crystal  method  remark  result
glassy Si18Sb22Te50Se10 (at.%)  ML-HSE06 hybrid DFT  a learned potential made the glass  estimated electronic band gap ignoring tail states 1.7 eV
glassy Bi18Ga6Ge9Se67 (at.%)  ML-r²SCAN+D3  a learned potential made the glass  estimated electronic band gap ignoring tail states 1.5 eV
glassy MgO–SiO2–Ta2O5–Al2O3 (69.9 mol% MgO, 20.8 mol% SiO2, 5.5 mol% Ta2O5, 3.8 mol% Al2O3)  ML-HSE06 hybrid DFT  a learned potential made the glass  estimated electronic band gap taking tail states into account 5.1 eV
glassy SiO2–SrO–La2O3–MgO (50.3 mol% SiO2, 30.6 mol% SrO, 9.3 mol% La2O3, 9.8 mol% MgO)  ML-HSE06 hybrid DFT  a learned potential made the glass  estimated electronic band gap taking tail states into account 5.5 eV
amorphous Sb48Y27Mg25 oxynitride with 38% N  ML-r2SCAN meta-GGA  a learned potential made the glass  estimated electronic band gap taking tail states into account 2.3 eV
glassy As16Se84 (at.%)  ML-HSE06 hybrid DFT  a learned potential made the glass  estimated electronic band gap ignoring tail states 2.2 eV
glassy GeO2–Ta2O5 (91.9 mol% GeO2, 8.1 mol% Ta2O5)  ML-r2SCAN meta-GGA  a learned potential made the glass  estimated electronic band gap taking tail states into account 3.9 eV
amorphous Al65Sr24Si11 oxide  ML-HSE06 hybrid DFT  a learned potential made the glass  estimated electronic band gap taking tail states into account 5.1 eV
glassy Si16Sb27Te57 (at.%)  ML-r²SCAN+D3  a learned potential made the glass  estimated electronic band gap ignoring tail states 1.2 eV
glassy As61Te33S6 (at.%)  ML-r²SCAN+D3  a learned potential made the glass  estimated electronic band gap ignoring tail states 1.1 eV
amorphous Si86Ta14 oxynitride with 23% N  ML-r2SCAN meta-GGA  a learned potential made the glass  estimated electronic band gap taking tail states into account 2.6 eV
glassy SiO2–SrO–MgO (77 mol% SiO2, 15 mol% SrO, 8 mol% MgO)  ML-r2SCAN meta-GGA  a learned potential made the glass  estimated electronic band gap taking tail states into account 4.4 eV
glassy Si7Sb9Se84 (at.%)  ML-HSE06 hybrid DFT  a learned potential made the glass  estimated electronic band gap ignoring tail states 2.0 eV
amorphous As19Si8Se55Te18  ML-r²SCAN+D3  a learned potential made the glass  estimated electronic band gap ignoring tail states 1.5 eV
glassy Ga10As13Sb26Te51 (at.%)  ML-HSE06 hybrid DFT  a learned potential made the glass  estimated electronic band gap ignoring tail states 1.3 eV
amorphous Ge67Y33 oxide  ML-HSE06 hybrid DFT  a learned potential made the glass  estimated electronic band gap taking tail states into account 4.8 eV
glassy Al2O3–SiO2–Sc2O3 (55.2 mol% Al2O3, 40 mol% SiO2, 4.8 mol% Sc2O3)  ML-r2SCAN meta-GGA  a learned potential made the glass  estimated electronic band gap taking tail states into account 4.3 eV
glassy Ga8As13Te26Se53 (at.%)  ML-r²SCAN+D3  a learned potential made the glass  estimated electronic band gap ignoring tail states 1.2 eV
amorphous Sr60Si26Y14 oxide  ML-HSE06 hybrid DFT  a learned potential made the glass  estimated electronic band gap taking tail states into account 4.7 eV
glassy Ge17Sb77Se6 (at.%)  ML-HSE06 hybrid DFT  a learned potential made the glass  estimated electronic band gap ignoring tail states 1.2 eV
glassy S80Ga20  ML-HSE06 hybrid DFT  a learned potential made the glass  estimated electronic band gap ignoring tail states 2.3 eV
glassy La2O3–SiO2–Sc2O3 (30.2 mol% La2O3, 56.1 mol% SiO2, 13.7 mol% Sc2O3)  ML-HSE06 hybrid DFT  a learned potential made the glass  estimated electronic band gap taking tail states into account 5.6 eV
glassy Ge25Si13As7Te13S42 (at.%)  ML-r²SCAN+D3  a learned potential made the glass  estimated electronic band gap ignoring tail states 1.7 eV
glassy Si15Te69Se16 (at.%)  ML-r²SCAN+D3  a learned potential made the glass  estimated electronic band gap ignoring tail states 1.1 eV